Surrogate-model predictions

formula, symmetry, case, theory, remark, result
theta-Al2O3, C2/m, N on O's site next to Zn on Al's site, ML-HSE06, shallow levels aren't counted, transition level above valence band (+2/0) 1.39 eV
3C-SiC, -, single Si vacancy as a nearest neighbour of one Y atom in place of a host Si atom, estimated HSE06, shallow levels aren't counted, location of ε(-1/-2) above the valence band edge 2.01 eV
hafnon (HfSiO4), -, nearest-neighbour pair of the K interstitial and Y occupying one Si site, ML-predicted HSE06, -, binding energy (positive if they attract) (between neutral defects) 6.52 eV
hexagonal GaN, -, nearest-neighbor pair of a Be_i interstitial and Re replacing a Ga atom, estimated HSE06, -, neutral complex dissociation energy 2.18 eV
wurtzite AlN, -, complex of P substituting for Al and a Re atom occupying an Al site, ML-HSE06, -, neutral binding energy 1.06 eV
m-ZrO2, -, "Re on the Zr site paired with an extra, interstitial O atom", ML-predicted HSE06, -, energy released by the reaction Re_Zr(-2) + O_i(-2) → Re_Zr–O_i(-4) -0.56 eV
alpha-SnO, -, Mo in place of one Sn atom next to Si in place of one Sn atom, estimated HSE06, -, binding energy (attraction positive) for Mo_Sn(+1) + Si_Sn(0) → Mo_Sn–Si_Sn(+1) 0.03 eV
hexagonal La2O3, -, W_La-Y_La complex, ML-predicted HSE06, -, stabilization energy of the pair in W_La(0) + Y_La(0) → W_La–Y_La(0) 0.13 eV
bulk 2H-MoS2, -, germanium atom occupying a molybdenum site next to substitutional phosphorus on the sulfur sublattice, surrogate HSE06, -, fixed-charge binding energy for Ge_Mo(-2) + P_S(-1) → Ge_Mo–P_S(-3) -0.83 eV
wurtzite BeO, P63mc, single Hf atom replacing Be immediately neighbouring an interstitial Ni atom, ML-predicted HSE06, shallow levels aren't counted, ε(0/-1) above the valence band maximum 8.02 eV
Si2N2O, Cmc21, Sc_Si-V_N complex, ML-predicted HSE06, -, binding energy (positive if they attract) (Sc_Si(-1) + v_N(-1) → Sc_Si–v_N(-2)) 0.14 eV
zinc-blende CdTe, -, Br_Te substitution paired with an indium atom occupying a cadmium site, surrogate HSE06, -, fixed-charge binding energy (q = +2) -0.28 eV
rhombohedral LaAlO3, R-3c, nearest-neighbour pair of Sn at a site normally held by Al and one Zn atom in place of a host La atom, ML-predicted HSE06, shallow levels aren't counted, "+2/+1 level, VBM-referenced 0.25 eV"
GaP, F-43m, "Ta in interstitial configuration in charge state +5, zinc-blende", ML-estimated HSE06, -, hopping barrier for long-range diffusion 2.3 eV
monoclinic HfO2, -, rhenium on the hafnium site paired with substitutional titanium on the hafnium sublattice, estimated HSE06, shallow levels aren't counted, transition level above valence band (0/-1) 3.9 eV
NiSi, -, "W_Ni with a neighbouring V_Ni, orthorhombic", ML-estimated r2SCAN, -, migration energy 2.58 eV
alpha-quartz GeO2, P3121, B on Ge's site next to N on O's site, ML-HSE06, shallow levels aren't counted, position of the +4/+3 level above the VBM 0.13 eV
bixbyite Y2O3, -, Li_Y-Na_Y pair, estimated HSE06, shallow levels aren't counted, transition level for -2/-3 relative to the VBM 2 eV
silicon, -, complex of a Pt_Si substitution and interstitial chromium, surrogate HSE06, -, fixed-charge binding energy (q = 0) 1.33 eV
CoSi2, Fm-3m, "vacancy-mediated Ni diffusion, fluorite-type, on Co's site, paired with a vacancy of Co", ML-r2SCAN, -, migration barrier 2.63 eV
InGaZnO4, P2/m, "Si on Zn's site next to a vacancy of Ga, an ordered alloy", estimated HSE06, shallow levels aren't counted, thermodynamic 0/-1 level above the valence band 1.2 eV
wurtzite ZnO, -, Co_i defect in the first coordination shell of Ga occupying one Zn site, ML-HSE06, -, binding energy (attraction positive) for Ga_Zn(+1) + Co_i(+1) → Ga_Zn–Co_i(+2) -0.65 eV
HfZrO4, Pc, "Br on O's site next to C on O's site, an ordered alloy", ML-HSE06, -, binding energy (positive if they attract) (Fermi level at mid-gap) 0.12 eV
cubic InP, F-43m, one Ga atom in place of a host P atom directly beside the Be interstitial, ML-estimated HSE06, -, reaction energy gain for Ga_P(0) + Be_i(+2) → Ga_P–Be_i(+2) 0.68 eV
tetragonal SrTiO3, -, Ga on Ti's site next to Mo on Sr's site, ML-predicted HSE06, -, reaction energy gain for Ga_Ti(-1) + Mo_Sr(+2) → Ga_Ti–Mo_Sr(+1) 0.17 eV
diamond-cubic Ge, Fd-3m, Ti substituting for Ge paired with Sn substituting for Ge at nearest-neighbour distance, ML-predicted HSE06, -, binding energy (positive if they attract) (Sn_Ge(0) + Ti_Ge(0) → Sn_Ge–Ti_Ge(0)) 0.03 eV
rutile TiO2, -, arsenic replacing an oxygen atom paired with substitutional molybdenum on the titanium sublattice, ML-HSE06, shallow levels aren't counted, +3/+1 thermodynamic level (from VBM) 1.8 eV
alpha-quartz SiO2, P3221, 1NN complex of N at an interstitial site with Sc substituting for Si, estimated HSE06, -, stabilization energy of the pair in Sc_Si(-1) + N_i(0) → Sc_Si–N_i(-1) 0.49 eV
LiTaO3, R3c, "S migration by the vacancy mechanism, rhombohedral, on O's site, paired with a vacancy of O, charge 0", ML-predicted HSE06, -, migration enthalpy 3.59 eV
BN, F-43m, "Pd interstitial in the 0 charge state, zinc-blende", ML-estimated r2SCAN, -, hopping barrier for long-range diffusion 1.49 eV
beta-Si3N4, -, Te on N's site next to interstitial Si, estimated HSE06, shallow levels aren't counted, (-1/-3) level measured from the valence band maximum 5.63 eV
"zircon, ZrSiO4", -, Al on Si's site next to Hf on Si's site, ML-estimated HSE06, -, binding energy associated with Al_Si(+1) + Hf_Si(0) → Al_Si–Hf_Si(+1) 0.25 eV